ML estimates (not first-principles results):

ML-r2SCAN+rVV10 run on Ge6H6Li2O6 in C2/m, no. 12 (remark: without LO-TO splitting) finished: highest Γ-point phonon frequency = 3076 cm^-1
ML-r2SCAN run on Am5Gd5Lu6O24 in P21, no. 4 finished: hole effective mass = 19.9 mₑ
ML-r2SCAN run on (10-1) CoNi4Pt3 surface in C2/m, no. 12 finished: electron work function = 4.82 eV
ML-HSE06 run on InMgPSe in Pmm2, no. 25 finished: predicted electronic band gap = 1.83 eV